Estimated by a model fitted to DFT

At the ML-estimated r²SCAN+rVV10 level, R3̄m antimony (0001) on top of Pm3̄n Nb₃Au (111) shows a work of separation per unit area of 2.37 J m-2.